Surrogate-model predictions

ordered Hf0.5Zr0.5O2 (Pc), zirconium on the hafnium site next to an oxygen vacancy defect, ordered alloy by ML-estimated HSE06 (remark: shallow levels aren't counted) => E(+/2+) - E_VBM 3.72 eV
4H-SiC (P63mc), Cu on C's site next to P on Si's site by ML-predicted HSE06 (remark: shallow levels aren't counted) => E(0/+) - E_VBM 0.82 eV